{"compound": "CaZr2S3", "space_group": "P63/mmc", "method": "ML-r2SCAN meta-GGA", "remark": "without LO-TO splitting", "highest-frequency Γ mode without LO–TO splitting [cm-1]": 368}